Approximate values: calculated results with some random noise added.

Approximate r²SCAN | vacancy-mediated Ru diffusion on the Ta sublattice in rock-salt TaC (remark: The lowest form has the vacancy as far from the guest as the definition allows, so they may repel, and be kept together only by the definition) | 3D migration barrier | 4.52 eV
At the approximate HSE06 with spin–orbit coupling level, the E$_{v}$(In$_{0.375}$Ga$_{0.625}$P) - E$_{v}$(GaAs) for In$_{x}$Ga$_{1-x}$P (x = 0.375)/GaAs, coherently strained to (001)-oriented GaAs is about -0.32 eV.
With approximate r²SCAN, the pair binding energy for $\mathrm{Li_{Ga}}^{0}$ + $\mathrm{V_{N}}^{+1}$ → ($\mathrm{Li_{Ga}}$–$\mathrm{V_{N}}$)$^{+1}$ (positive if bound) for Li on Ga's site next to a vacancy of N in wurtzite GaN (P63mc) is about 2.3 eV.
Estimated most negative segregation energy for gold containing dissolved hafnium at 850 kelvin (approximate r²SCAN): about 0.0 eV.
For the Mn-for-Ga or Mn-for-In substitution at the heterointerface of In$_{0.25}$Ga$_{0.75}$N on (0001)-oriented GaN (2.85·10¹⁴ at./cm²) (remark: a nearly equal site gives another shift), the approximate HSE06 change in the band discontinuities ΔE$_{v}$ and ΔE$_{c}$ (In$_{0.25}$Ga$_{0.75}$N minus GaN) is about 0.11 eV.
Within the approximate r²SCAN approximation, the upper limit of the migration energy for three-dimensional diffusion for migration of the Ge interstitial in corundum Al$_{2}$O$_{3}$ (neutral) takes the value about 1.91 eV.
Evaluating the 3D migration barrier for vacancy-mediated As diffusion on the Te sublattice in ZnTe (+1 charge state) with approximate HSE06 gives 2.15 eV.
Checked the approximate r²SCAN+rVV10 work of adhesion W$_{adh}$ for rigid separation for monolayer BiOBr on HfN(100) and got about 1.09 J m⁻².
The predicted E$_{v}$(Al$_{0.75}$Ga$_{0.25}$As$_{0.5}$P$_{0.5}$) - E$_{v}$(In$_{0.0625}$Al$_{0.9375}$As$_{0.9375}$P$_{0.0625}$) for Al$_{0.75}$Ga$_{0.25}$As$_{0.5}$P$_{0.5}$/In$_{0.0625}$Al$_{0.9375}$As$_{0.9375}$P$_{0.0625}$, coherently strained to (001)-oriented GaAs$_{0.875}$P$_{0.125}$, using approximate HSE06 with spin–orbit coupling, is -0.33 eV.
Estimated (−1/0) defect level above the top of the valence band for $\mathrm{B_{N}}$–$\mathrm{B_{N}}$ in hexagonal BN (approximate r²SCAN): 3.0 eV.
Applied to P-3m1 Hf2N2S(0001) on Fm-3m PbS(100), approximate r²SCAN+rVV10 with HSE06 band edges gives the E$_{v}$(Hf$_{2}$N$_{2}$S) - E$_{v}$(PbS) as -0.6 eV.
For $\mathrm{C_{O}}$–$\mathrm{Si_{Al}}$ in α-Al$_{2}$O$_{3}$ (No. 167), the approximate r²SCAN (+2/+3) defect level above the top of the valence band is about 1.23 eV.
The entry for a vacancy of Zr next to interstitial H in HfZrO4 (Pc, an ordered alloy) (remark: v_Zr–H_i(-5) may not be converged) records the approximate HSE06 (−5/−3) defect level below the bottom of the conduction band as about 0.9 eV.
Based on approximate r²SCAN, the partition energy in Si$_{0.5}$Ge$_{0.5}$ relative to Si for Tl in place of Ge or Si at the interface of Si0.5Ge0.5 on Si(110) (1.19×10¹⁴ per cm²) (remark: the alloy is an ordered stand-in) is estimated at -0.12 eV.
The table lists the approximate r²SCAN energy on the substitutional site in the interior of Si relative to the main interface site for zinc substituted for germanium or silicon at the interface of Si$_{0.5}$Ge$_{0.5}$ grown on Si(110) (1.19·10¹⁴ at./cm²) (remark: the alloy is an ordered stand-in) as about 0.39 eV.
For a system consisting of $\mathrm{Hf_{Al}}$–$\mathrm{V_{O}}$ in theta-Al$_{2}$O$_{3}$ (remark: Hf_Al–v_O(+3) has rearranged away from the named sites), the approximate r²SCAN (+1/+3) defect level above the top of the valence band is 2.16 eV.
Approximate HSE06 predicts the impurity transfer energy from bulk GaN to bulk Al$_{0.25}$Ga$_{0.75}$N for O in place of N at the interface of Al0.25Ga0.75N on GaN(0001) (2.85×10¹⁴ per cm²) to be -0.1 eV.
